Learned estimates of DFT results for real and hypothetical materials (not first-principles results).

ML-r2SCAN+rVV10 predicts that Pb(111) on Ru-ended RuSi(111) (caesium chloride structure) (remark: this method failed a lab check) has a work of separation of 1.70 J/m².
ML-r2SCAN+rVV10 gives a Be(0001)/Mo-terminated Mo₃Si(110) stack (remark: this method failed a lab check) a work of separation of 4.03 J/m².
ML-r2SCAN+rVV10 gives an Ir(111)/MoO₂(100) stack (remark: this method failed a lab check) a work of separation of 1.89 J/m².
ML-r2SCAN+rVV10 predicts that a Ce(111)/MoN(0001) stack (remark: this method failed a lab check) has a work of separation of 4.38 J/m².
ML-r2SCAN+rVV10 gives a CuZn(110)/SnO₂(101) stack (remark: this method failed a lab check) a work of separation of 1.71 J/m².
ML-r2SCAN+rVV10 gives an Os(0001)/ReO₃(110) stack (remark: this method failed a lab check) a work of separation of 1.25 J/m².
ML-r2SCAN+rVV10 predicts that Sr(111) on TiSi2(010) (C54 structure) (remark: this method failed a lab check) has a work of separation of 1.77 J/m².
ML-r2SCAN+rVV10 gives a Co(0001)/OsO₂(110) stack (remark: this method failed a lab check) a work of separation of 2.64 J/m².
ML-r2SCAN+rVV10 predicts that an Ag(001)/Ti-terminated Ti₃SiC₂(0001) stack (remark: this method failed a lab check) has a work of separation of 3.20 J/m².
ML-r2SCAN+rVV10 gives a Ni(111)/WSi₂(101) stack (remark: this method failed a lab check) a work of separation of 4.28 J/m².
ML-r2SCAN+rVV10 predicts that a Ca(111)/Pb-terminated PbTiO₃(100) stack (remark: this method failed a lab check) has a work of separation of 1.26 J/m².
ML-r2SCAN+rVV10 predicts that a Li(110)/YAlO₃(100) stack (remark: this method failed a lab check) has a work of separation of 1.34 J/m².
ML-r2SCAN+rVV10 gives a Co(0001)/GaPO₄(011̄2) stack (remark: this method failed a lab check) a work of separation of 1.21 J/m².
ML-r2SCAN+rVV10 gives a Rh(001)/LaInO₃(001) stack (remark: this method failed a lab check) a work of separation of 2.17 J/m².
ML-r2SCAN+rVV10 gives a Pt₃Sn(111)/Nb-terminated NbB₂(0001) stack (remark: this method failed a lab check) a work of separation of 4.88 J/m².
ML-r2SCAN+rVV10 gives an In(101)/WO₂(111) stack (remark: this method failed a lab check) a work of separation of 0.99 J/m².